Machine-learning estimates, not calculations

- crystalline InGaZnO4, with Ga and Zn ordered in rows, vacant In site beside Zr at a Ga site: surrogate HSE06 binding energy of the neutral pair 2.03 eV
- 4H-SiC, Ge on Si's site next to Nb on C's site: ML-HSE06 binding energy (positive if they attract) (between neutral defects) 0.17 eV
- zinc-blende GaAs, Nb on Ga's site next to a vacancy of As: surrogate HSE06 energy lowering upon pairing, Nb_Ga(0) + v_As(+1) → Nb_Ga–v_As(+1) 1 eV
- wurtzite GaN, single Si atom replacing N paired with the Ga vacancy at nearest-neighbour distance: surrogate HSE06 (remark: shallow levels aren't counted) transition level above valence band (0/-2) 2.44 eV